Estimated by a model fitted to DFT

* orthorhombic LaRh(111)/trigonal Ta2C(01-11): ML-predicted r2SCAN+rVV10 work of separation W_sep 2.97 J/m²
* Al(111) on SrMoO3(110) (cubic perovskite type): ML-predicted r2SCAN+rVV10 (remark: this method has passed no lab check, and failed one on pairs that react) work of separation W_sep 1.67 J/m²
* orthorhombic Hf3AlN(001)/monoclinic MgGeO3(11-1): ML-predicted r2SCAN+rVV10 (remark: this method failed a lab check: work of separation) work of separation W_sep 2.29 J/m²
* hcp Os(10-10)/hexagonal SrAgP(10-10): ML-predicted r2SCAN+rVV10 (remark: this method failed a lab check: work of separation) work of separation W_sep 2.45 J/m²
* cubic ScSe(100)/hexagonal Ta2GaC(0001): ML-predicted r2SCAN+rVV10 work of separation W_sep 2.25 J/m²
* monoclinic SrNb2O6(010)/monoclinic Ga2Se3(010): ML-predicted r2SCAN+rVV10 work of separation W_sep 0.56 J/m²
* hexagonal Ru(0001)/rutile RuO2(100): ML-predicted r2SCAN+rVV10 work of separation W_sep 2.87 J/m²
* tetragonal Hf5Te4(110)/L12 HfIr3(110): ML-predicted r2SCAN+rVV10 work of separation W_sep 3.17 J/m²
* Cu(111) on HfO2(210) (polar orthorhombic hafnia structure): ML-predicted r2SCAN+rVV10 (remark: this method failed a lab check: a work of adhesion's change between two substrates) work of separation W_sep 1.17 J/m²
* tetragonal PdHg(111)/orthorhombic Ag3Sn(100): ML-predicted r2SCAN+rVV10 work of separation W_sep 2.09 J/m²
* tetragonal PbF4(001)/hexagonal Sc2O2S(0001): ML-predicted r2SCAN+rVV10 work of separation W_sep 0.86 J/m²
* hexagonal NbSe2(0001)/hexagonal HfB2(0001): ML-predicted r2SCAN+rVV10 work of separation W_sep 2.94 J/m²
* α-Pt2Si(101)/Heusler Co2MnSn(100): ML-predicted r2SCAN+rVV10 work of separation W_sep 3.66 J/m²
* tetragonal Ti4O5(001)/L-Mg2NF(001): ML-predicted r2SCAN+rVV10 (remark: this method failed a lab check: work of separation) work of separation W_sep 2.23 J/m²
* orthorhombic PtSi(100)/D03 Fe3Al(100): ML-predicted r2SCAN+rVV10 work of separation W_sep 3.97 J/m²
* cubic SrF2(110)/tetragonal Cu2ZnSiTe4(110): ML-predicted r2SCAN+rVV10 work of separation W_sep 0.45 J/m²
* L12 ScRh3(110)/orthorhombic BaCO3(001): ML-predicted r2SCAN+rVV10 (remark: this method failed a lab check: work of separation) work of separation W_sep 1.26 J/m²
* orthorhombic CaAg(010)/hexagonal Ru(0001): ML-predicted r2SCAN+rVV10 work of separation W_sep 2.51 J/m²
* tetragonal TaO2(110)/cubic C(110): ML-predicted r2SCAN+rVV10 (remark: this method failed a lab check: work of separation) work of separation W_sep 2.27 J/m²
* hexagonal TaS2(0001)/cubic YPd3(110): ML-predicted r2SCAN+rVV10 work of separation W_sep 2 J/m²
* bcc Na(110)/rhombohedral KBrO3(11-20): ML-predicted r2SCAN+rVV10 (remark: this method failed a lab check: work of separation) work of separation W_sep 0.86 J/m²
* I4/mcm Zr2Ni(101) on R-3m PtCoO2(01-12): ML-predicted r2SCAN+rVV10 work of separation W_sep 4.15 J/m²
* rock-salt TbAs(100)/hexagonal Zr3Al3C5(0001): ML-predicted r2SCAN+rVV10 work of separation W_sep 1.56 J/m²
* Fm-3m ThN(100) on Fm-3m Co2FeSi(100): ML-predicted r2SCAN+rVV10 work of separation W_sep 3.31 J/m²
* L12 ScRh3(110)/orthorhombic BaAu2P4(001): ML-predicted r2SCAN+rVV10 (remark: this method failed a lab check: work of separation) work of separation W_sep 3.74 J/m²
* Fm-3m Cu(110) on P6/mmm AlB2(10-12): ML-predicted r2SCAN+rVV10 work of separation W_sep 3.09 J/m²
* orthorhombic MoO3(100)/orthorhombic CaTiO3(010): ML-predicted r2SCAN+rVV10 work of separation W_sep 0.79 J/m²
* P4132 Ta3Al2C(110) on Fm-3m Co2MnGe(110): ML-predicted r2SCAN+rVV10 work of separation W_sep 4.06 J/m²
* hexagonal Y5Ge3(10-10)/cubic KCl(110): ML-predicted r2SCAN+rVV10 (remark: this method failed a lab check: work of separation) work of separation W_sep 0.73 J/m²
* I4/mmm BaO2(110) on I-43d Sc4C3(110): ML-predicted r2SCAN+rVV10 work of separation W_sep 2.01 J/m²
* hcp Lu(0001)/cubic LaZn(110): ML-predicted r2SCAN+rVV10 work of separation W_sep 2.25 J/m²
* pyrite-type RuSe2(100)/tetragonal ZrO2(001): ML-predicted r2SCAN+rVV10 work of separation W_sep 0.33 J/m²